None of the values below was calculated or measured; each is a machine-learned estimate of what the named method would yield. Some random noise has been added.

For a vacancy decorated with one Zn and three S on adjacent substitutional sites in germanium, we find the ML-predicted HSE06 vacancy-dopant cluster binding energy (amount by which the neutral cluster lies below all its isolated neutral parts) to be about 7.5 eV.
We consider a single Pd atom replacing In adjacent to the Zr interstitial in zinc-blende InP, for which the ML-predicted HSE06 binding energy (drop in energy from two distant neutral defects to one neutral pair) is 1.8 eV.
For the pairing energy (isolated neutral defects minus neutral pair, positive if bound) of one Fe atom in place of a host Si atom next to the Si monovacancy in SiGe, ordered as zinc blende (the real alloy is random), ML-predicted HSE06 yields about 0.7 eV.
We report the ML-predicted HSE06 interstitial trapping energy for the defect in Ge (Fd-3m) made by adding interstitial Nb to the Bi2V complex (remark: all defects neutral) as about 1.7 eV.
